Estimates, from a fitted model

Columns: ML-estimated work function [eV]; ML-estimated Debye temperature [K]
Nd6Cr2CuGe3Te16: 4.67 196
tantalum cesium phosphide Ta0.9Cs0.1P0.83: 3.14 347
Al0.6Ga0.4S: 5.76 275
Ta6C5: 3.97 512
chromium sulfide Cr7S8: 4.95 310
RuGe0.2Si1.8: 4.97 569
MnAsS3: 5.37 251
Zn2FePt2CO7: 5.28 317
praseodymium phosphide PrP6: 3.94 340
H6PtCNCl3: 5.17 201
barium strontium titanium oxide Ba0.94Sr0.06TiO3: 4.43 416
GdTa2: 3.45 193
Te2O: 5.15 182
zirconium silicide Zr6Si5: 3.99 474
Ta2SiTe4: 4.44 189
GaSiSb: 4.65 316